- amorphous Ni79Hf21 oxynitride with 50% N: ML-r2SCAN+rVV10 (remark: a learned potential made the glass) modulus of elasticity in tension 120 GPa
- amorphous Hf₀.₇Ti₀.₂₂P₀.₀₈O₂.₀₄: ML-r2SCAN+rVV10 (remark: a learned potential made the glass) modulus of elasticity in tension 131 GPa
- amorphous Ge₀.₃₆Te₀.₃₁S₀.₃₃: ML-r2SCAN+rVV10 (remark: a learned potential made the glass) modulus of elasticity in tension 21.9 GPa
- amorphous Mg₀.₆₁Si₀.₂Ti₀.₁₆Bi₀.₀₃O₁.₃₈: ML-r2SCAN+rVV10 (remark: a learned potential made the glass) modulus of elasticity in tension 112 GPa
- amorphous Ti₀.₈₃Sc₀.₁₇O₁.₉₂: ML-r2SCAN+rVV10 (remark: a learned potential made the glass) modulus of elasticity in tension 127 GPa
- amorphous Si₀.₆₅Y₀.₁₆Na₀.₁W₀.₀₉O₁.₈₆: ML-r2SCAN+rVV10 (remark: a learned potential made the glass) modulus of elasticity in tension 61 GPa
- amorphous B14Te36S50: ML-r2SCAN+rVV10 (remark: a learned potential made the glass) modulus of elasticity in tension 17.6 GPa
- amorphous Zr23As8Se69: ML-r2SCAN+rVV10 (remark: a learned potential made the glass) modulus of elasticity in tension 28.1 GPa
- amorphous Ge₀.₄₂Ti₀.₃₈Al₀.₂O₁.₉: ML-r2SCAN+rVV10 (remark: a learned potential made the glass) modulus of elasticity in tension 85 GPa
- amorphous In₀.₅₈P₀.₄₂O₁.₉₂: ML-r2SCAN+rVV10 (remark: a learned potential made the glass) modulus of elasticity in tension 76 GPa
- amorphous Si56La19B18Ti7 oxide: ML-r2SCAN+rVV10 (remark: a learned potential made the glass) modulus of elasticity in tension 61 GPa
- amorphous boron silicon oxynitride (Si/(B+Si) = 0.39, N/(N+O) = 0.32): ML-r2SCAN+rVV10 (remark: a learned potential made the glass) modulus of elasticity in tension 69 GPa
- amorphous Mo₀.₄₆As₀.₀₉Te₀.₄₅: ML-r2SCAN+rVV10 (remark: a learned potential made the glass) modulus of elasticity in tension 44.1 GPa
- amorphous Zr₀.₇₃Te₀.₂₇: ML-r²SCAN (remark: a learned potential made the glass; the modulus is about 15% above a fully relaxed glass's) modulus of elasticity in tension 75 GPa
- amorphous Co₀.₄₆B₀.₂₈P₀.₂₆: ML-r²SCAN (remark: a learned potential made the glass; the modulus is about 15% above a fully relaxed glass's) modulus of elasticity in tension 182 GPa
- amorphous Hf17Ga18Te42Se23: ML-r2SCAN+rVV10 (remark: a learned potential made the glass) modulus of elasticity in tension 30.5 GPa